Machine-learning estimates for materials that may not exist:

1. CoPd3 (I4/mmm), Pd vacancy migration, path: the easiest: ML-r2SCAN on a learned potential's paths activation barrier for hopping 0.9 eV
2. BaRu2C2 (Fddd), Ru vacancy migration, path: the easiest: ML-r2SCAN on a learned potential's paths activation barrier for hopping 2.8 eV
3. HfGd (Cmcm), Gd vacancy migration, path: the easiest: ML-r2SCAN on a learned potential's paths activation barrier for hopping 0.8 eV
4. Nb3Te4 (P6_3/m), Te vacancy migration, path: the easiest: ML-r2SCAN on a learned potential's paths activation barrier for hopping 1.8 eV
5. ordered Rb0.5K0.5LiS (P4mm), Rb vacancy migration, ion charge: 2, path: the easiest: ML-HSE06 on a learned potential's paths activation barrier for hopping 0.6 eV
6. NaLi6Sn2 (Pnnm), Sn vacancy migration, path: the easiest: ML-r2SCAN on a learned potential's paths activation barrier for hopping 1.3 eV
7. BiPO4 (bismuth phosphate) (P2_1/c), O vacancy migration, ion charge: -2, path: the easiest: ML-r2SCAN on a learned potential's paths activation barrier for hopping 0.5 eV
8. monoclinic lanthanum vanadite, La interstitial migration, ion charge: 3, path: the easiest: ML-r2SCAN+U on a learned potential's paths activation barrier for hopping 1.3 eV
9. Lu2Zr4ReC4 (Pnma), C vacancy migration, path: the easiest: ML-r2SCAN on a learned potential's paths activation barrier for hopping 3.3 eV
10. CaV4O11 (P6_322), Ca vacancy migration, ion charge: 2, path: the easiest: ML-r2SCAN on a learned potential's paths activation barrier for hopping 1.6 eV
11. Re7GeAu2O17 (I4/mmm), O vacancy migration, path: the easiest: ML-r2SCAN+U on a learned potential's paths activation barrier for hopping 1.6 eV
12. LiSbSi2O6 (C2/c), Li interstitial migration, ion charge: 1, path: the easiest: ML-r2SCAN+U on a learned potential's paths activation barrier for hopping 0.7 eV